All values below are estimates from a machine-learned model of what the named method would give, not calculations or measurements. Some random noise has been added.

For Se on the Si sublattice and an interstitial Co atom in adjacent positions in the SiGe lattice, the pair binding strength (energy by which the neutral pair lies below its separate neutral constituents) at the estimated HSE06 level of theory is 0.7 eV.
Estimated HSE06 incremental binding energy (separate cluster and interstitial minus the combined complex, all neutral) for interstitial N bound to the dopant-decorated vacancy Al3V in Si: 5.2 eV.
In the case of Re occupying one Si site in the first coordination shell of Zn substituting for Ge in SiGe, ordered as zinc blende (the real alloy is random), the neutral binding energy (referenced to the two isolated neutral defects, positive if pairing is favoured) from estimated HSE06 is 0.21 eV.
For reference, the estimated HSE06 binding energy (cost of moving the two defects far apart, all species neutral) for a pair of adjacent defects in SiGe comprising an interstitial Ta atom and substitutional Mg on the Ge site is 2.3 eV.
